an ML model of the study of a defect (r2SCAN+rVV10, against HSE06's band edges) predicts that a substitutional Be impurity at the C site in CuCS2 [I-42d] (remark: further charges may be stable) has a defect formation energy at mid-gap under the most favorable growth conditions of 0.66 eV.
ML-r2SCAN with HSE06 band edges gives a vacant La site in La4Ge2O7Se3 [I41/amd] (in the growth that favours it most) (remark: further charges may be stable) a ΔHf (EF = E_VBM + Eg/2) of 0.42 eV.